Machine-learning estimates, not calculations

compound & system & method & remark & CBM-referenced depth of ε(+1/0) [eV] \\
\hline
α-quartz SiO2 & N substituting for O paired with Sc replacing a Si atom & ML-estimated HSE06 & shallow levels aren't counted & 6.05 \\